ML estimates for materials that may not exist (not first-principles results):

Q: What does ML-r2SCAN+rVV10 give for the (112) LaPdSb₂ surface (P4/nmm, No. 129)?
A: The workfunction is 4.0 eV.

Q: What does ML-HSE06 + spin-orbit coupling give for the junction between CdSSe (Se content 43.75%) and CdMgS (Cd content 18.75%) on Ge(001) (remark: this method failed a lab check)?
A: The CBO (Cd₀.₁₈₇₅Mg₀.₈₁₂₅S relative to CdS₀.₅₆₂₅Se₀.₄₃₇₅) is 1.1 eV.

Q: What does ML-r2SCAN+rVV10 give for a rhombohedral Ga₇Te₁₀(011̄2)/cubic La₂O₃(110) junction (remark: this method failed a lab check)?
A: The work of separation W_sep is 0.8 J/m^2.

Q: What does ML-r2SCAN with HSE06 band edges give for Li on the Ca site in Ca₄Nb₂O₉ (P2₁/c, No. 14) (remark: further charges may be stable)?
A: The (0/1+) CTL above the VBM is 1.1 eV.

Q: What does ML-r2SCAN+rVV10 give for the (101) CaZrAs surface (Pnma, No. 62)?
A: The workfunction is 2.9 eV.

Q: What does an ML model of a dielectric-dependent hybrid + spin-orbit coupling give for the junction between SrHfO₃ and La₀.₅Bi₀.₅LuO₃ on PbSnO₃(001) (remark: this method failed a lab check)?
A: The CBO (La₀.₅Bi₀.₅LuO₃ relative to SrHfO₃) is -1.1 eV.

Task: estimate the ML-r²SCAN result for the (111) surface of Ti5CrRu4 (P4/mmm).
Answer: surface energy per unit area 2.8 J/m^2

Task: estimate the ML-r²SCAN result for Ca solute in hcp Co at 850 K.
Answer: free energy of grain boundary segregation -1.3 eV